These calculated values have been blurred a little, so none is exact

formula, symmetry, case, theory, remark, result
hexagonal tungsten(IV) selenide, P63/mmc, "migration of the F interstitial, bulk 2H, charge state -1", approximate DFT-r2SCAN, "r2SCAN's barrier changed by -0.10 eV from the smaller supercell to the larger, so it may not be converged in the cell's size", migration barrier (within the (0 0 1) plane) 1.33 eV
tetragonal zirconium orthosilicate, I41/amd, "migration of the Ru interstitial, zircon-type, charge state +2", approximate DFT-HSE06, "At the highest saddle the closed shell isn't the lowest electronic state; If the spin changes on the way, to 2 unpaired electrons, the barrier in r2SCAN could be as low as 1.82 eV; If the spin changes on the way, to 2 unpaired electrons, the barrier in HSE06 could be as low as 1.93 eV", migration barrier (along [0 0 1]) 2.3 eV
cubic calcium difluoride, Fm-3m, "migration of the Cr interstitial, fluorite-type, charge state +3, unpaired electrons: 3", approximate DFT-r2SCAN, -, migration barrier (in all three dimensions) 1.83 eV
hexagonal tungsten disulphide, P63/mmc, "migration of the Na interstitial, bulk 2H, charge state +1", approximate DFT-r2SCAN, "r2SCAN's barrier changed by -0.16 eV from the smaller supercell to the larger, so it may not be converged in the cell's size", migration barrier (within the (0 0 1) plane) 1.36 eV
cubic indium sesquioxide, Ia-3, "migration of the Pt interstitial, bixbyite, charge state +2", approximate DFT-r2SCAN, "r2SCAN's barrier changed by +0.32 eV from the smaller supercell to the larger, so it may not be converged in the cell's size", migration barrier (in all three dimensions) 1.58 eV
cubic dicopper oxide, Pn-3m, "migration of the Co interstitial, cuprite, charge state +1, unpaired electrons: 2", approximate DFT-HSE06, "The search reached its limit of time before it had tried every likely hop, so a lower path is likelier than usual", migration barrier (in all three dimensions) 0.92 eV
SiC, F-43m, "Co migration by the interstitial mechanism, 3C, charge 0, unpaired electrons: 1", approximate DFT-HSE06, -, migration barrier (in all three dimensions) 2.16 eV
cubic boron nitride, F-43m, "migration of the Hf interstitial, zinc-blende, charge state +2", approximate DFT-r2SCAN, -, migration barrier (in all three dimensions) 3.91 eV
Si3N4, P63/m, "Sb migration by the interstitial mechanism, β-phase, charge -1", approximate DFT-r2SCAN, -, migration barrier (along [0 0 1]) 0.23 eV
tetragonal germanium oxide, P42/mnm, "migration of the Si interstitial, rutile, charge state +4", approximate DFT-r2SCAN, -, migration barrier (along [0 0 1]) 0.86 eV
HfO2, Pca21, "Au migration by the interstitial mechanism, polar orthorhombic, charge +3", approximate DFT-HSE06, -, migration barrier (along [0 0 1]) 2.51 eV
Ge, Fd-3m, "Li migration by the interstitial mechanism, diamond-cubic, charge +1", approximate DFT-r2SCAN, -, migration barrier (in all three dimensions) 0.65 eV
cubic SiGe, F-43m, "migration of the P interstitial, ordered zinc-blende, charge state +1", approximate DFT-HSE06, -, migration barrier (in all three dimensions) 0.5 eV
monoclinic gallia, C2/m, "migration of the Ti interstitial, β-phase, charge state +4", approximate DFT-HSE06, -, migration barrier (along [0 0 1]) 1.17 eV
cubic magnesia, Fm-3m, "migration of the Ge interstitial, rock-salt, charge state 0", approximate DFT-r2SCAN, -, migration barrier (within the (1 1 1) plane) 0.48 eV
cubic boron monoarsenide, F-43m, "As-vacancy-assisted migration of As-site Te, zinc-blende, charge state -2", approximate DFT-r2SCAN, "In r2SCAN the search met a form with two or more host atoms on other elements' sites, 8.0 eV under the path's top; The r2SCAN search in 64 sites also met a path whose top is at only about 7.8 eV; The program warned of excitonic_instability at the lowest form or on the highest hop, so an electronic state may not be the lowest", migration barrier (in all three dimensions) 9.39 eV
ZrO2, P42/nmc, "N migration by the interstitial mechanism, tetragonal, charge -3", approximate DFT-r2SCAN, "With this defect the whole of the smaller supercell can distort from the tetragonal structure, and fall in r2SCAN by 1.6 eV; The lowest form's or the saddle's largest moves, in the smaller cell and then in HSE06, add up to over 0.8 Å, so HSE06's value is less sure", migration barrier (in all three dimensions) 1.42 eV
cubic zinc(II) selenide, F-43m, "Zn-vacancy-assisted migration of Zn-site Mg, zinc-blende, charge state -2", approximate DFT-r2SCAN, -, migration barrier (in all three dimensions) 1.51 eV